Calculated results with some random noise added

We ran approximate HSE06 hybrid DFT on a nearest-neighbor Ga_{Mg}–H_{i} pair in MgO (magnesium monoxide) (#225) and found that its (0/2−) level relative to the valence band maximum is 6.21 eV.
We ran approximate HSE06 hybrid DFT on a nearest-neighbor Ga_{Sn}–Ga_{Sn} pair in α-tin(II) oxide (#129) and found that its (0/2−) level relative to the valence band maximum is 0.65 eV.
When a nearest-neighbor Al_{Hf}–Ti_{Hf} pair in polar orthorhombic hafnium(IV) oxide (#29) is calculated with approximate HSE06 hybrid DFT (remark: Al_Hf–Ti_Hf(-8) may not be converged; some electrons of Al_Hf–Ti_Hf(-8) may be the host's own), the (3−/8−) level relative to the valence band maximum is 6.02 eV.
When a nearest-neighbor N_{C}–P_{C} pair in cubic diamond (carbon) is calculated with approximate HSE06 hybrid DFT, the (2+/1+) level relative to the valence band maximum is 2.17 eV.
When a nearest-neighbor C_{Al}–La_{Al} pair in α-aluminum(III) oxide is calculated with approximate HSE06 hybrid DFT (remark: C_Al–La_Al(-3) has rearranged away from the named sites), the (2−/3−) level relative to the valence band maximum is 6.61 eV.
When a nearest-neighbor F_{O}–Ti_{Hf} pair in zircon-type hafnium(IV) silicate is calculated with approximate HSE06 hybrid DFT, the (1−/3−) level relative to the valence band maximum is 6.91 eV.
We ran approximate HSE06 hybrid DFT on a nearest-neighbor C_{Si}–V_{Si} pair in zinc blende Si0.5Ge0.5 (alloy in an ordered configuration) (remark: C_Si–v_Si(0) can rearrange into a lower defect; C_Si–v_Si can rearrange into a lower defect) and found that its (1+/0) level relative to the valence band maximum is 0.25 eV.
When a nearest-neighbor Mg_{Si}–P_{Si} pair in beta-trisilicon tetranitride is calculated with approximate HSE06 hybrid DFT, the pairing energy for neutral pair from neutral constituents (energy released on pairing) is 4.78 eV.
When a nearest-neighbor N_{C}–H_{i} pair in zinc blende carborundum is calculated with approximate HSE06 hybrid DFT, the pairing energy for neutral pair from neutral constituents (energy released on pairing) is 1.83 eV.
When H migration by the interstitial mechanism in GaP (F-43m) (zinc-blende, charge -1) is calculated with approximate r2SCAN meta-GGA, the energy barrier for three-dimensional migration is 1.38 eV.
When interstitial Fe diffusion in zinc blende indium monophosphide (doubly positive, unpaired electrons: 4) is calculated with approximate r2SCAN meta-GGA, the energy barrier for three-dimensional migration is 0.67 eV.
We ran approximate HSE06 hybrid DFT on S on N's site next to S on N's site in wurtzite AlN (P63mc) and found that its pairing energy for neutral pair from neutral constituents (energy released on pairing) is 0.63 eV.
When a nearest-neighbor Au_{Si}–Bi_{Si} pair in diamond cubic elemental silicon is calculated with approximate HSE06 hybrid DFT, the pairing energy for Fermi energy at the valence band edge (energy released on pairing) is 0.18 eV.
When a nearest-neighbor F_{i}–F_{i} pair in germanium-I is calculated with approximate HSE06 hybrid DFT, the pairing energy for F_{i}¹⁻ + F_{i}¹⁻ ⇌ (F_{i}–F_{i})²⁻ (energy released on pairing) is -0.56 eV.
When Sn migration by the vacancy mechanism in GaSb (F-43m) (zinc-blende, on Ga's site, paired with a vacancy of Ga, charge -2) is calculated with approximate r2SCAN meta-GGA, the energy barrier for three-dimensional migration is 1.84 eV.
When N on O's site next to Zr on La's site in hexagonal La2O3 (P-3m1) is calculated with approximate HSE06 hybrid DFT (remark: a level of Zr_La(0) may be missing), the pairing energy for neutral pair from neutral constituents (energy released on pairing) is 3.09 eV.
We ran approximate HSE06 hybrid DFT on a nearest-neighbor Zr_{Y}–V_{O} pair in C-type yttrium sesquioxide and found that its (3+/2+) level relative to the valence band maximum is 3.18 eV.
We ran approximate HSE06 hybrid DFT on a nearest-neighbor Zr_{In}–O_{i} pair in cubic diindium trioxide and found that its pairing energy for Zr_{In}¹⁺ + O_{i}¹⁺ ⇌ (Zr_{In}–O_{i})²⁺ (energy released on pairing) is 0.14 eV.
When a nearest-neighbor O_{As}–V_{Al} pair in zinc blende aluminium arsenide is calculated with approximate HSE06 hybrid DFT (remark: v_Al can rearrange into a lower defect), the pairing energy for O_{As}¹⁺ + V_{Al}⁰ ⇌ (O_{As}–V_{Al})¹⁺ (energy released on pairing) is 1.28 eV.
We ran approximate HSE06 hybrid DFT on a nearest-neighbor Al_{Ti}–Nb_{Ti} pair in tetragonal strontium titanium trioxide (#140) (remark: sensitive to the host's soft mode; the perfect host can distort, which the reference lacks) and found that its pairing energy for neutral pair from neutral constituents (energy released on pairing) is 2.52 eV.
When Hf migration by the interstitial mechanism in TiO2 (P42/mnm) (rutile, charge +4) is calculated with approximate r2SCAN meta-GGA (remark: In r2SCAN a form with the displaced host atom further from the guest, or the host further rearranged, lies up to 0.6 eV below the lowest compact form), the energy barrier for migration along [0 0 1] is 1.25 eV.
When S migration by the vacancy mechanism in BeO (P63mc) (wurtzite, on O's site, paired with a vacancy of O, charge 0) is calculated with approximate r2SCAN meta-GGA (remark: At the highest saddle the closed shell isn't the lowest electronic state), the migration barrier in the (0 0 1) plane is 5.37 eV.
We ran approximate HSE06 hybrid DFT on a nearest-neighbor N_{O}–V_{In} pair in InGaZnO4 (indium gallium zinc oxide) (#10) (alloy in an ordered configuration) (remark: N_O–v_In(+2) may not be converged) and found that its (2+/1+) level relative to the valence band maximum is 2.3 eV.
When a nearest-neighbor Al_{Ga}–F_{O} pair in beta-gallium sesquioxide is calculated with approximate HSE06 hybrid DFT, the pairing energy for neutral pair from neutral constituents (energy released on pairing) is -0.17 eV.